{"formula": "Al2 Ir1 Mn2 Pd1 Ru2", "sg": "P4̄m2, #115", "xc": "ML-r²SCAN", "bulk elastic modulus [GPa]": 206}
{"formula": "Ba2 Cu3", "sg": "Cmce, #64", "xc": "ML-r²SCAN", "bulk elastic modulus [GPa]": 31}
{"formula": "Hf18 K4 Na2 S12 Sb9 Se6", "sg": "P4/nmm, #129", "xc": "ML-r2SCAN+rVV10", "bulk elastic modulus [GPa]": 55}
{"formula": "Co5 Cu2 Fe2 Ga4 Rh4", "sg": "Cmmm, #65", "xc": "ML-r²SCAN", "bulk elastic modulus [GPa]": 196}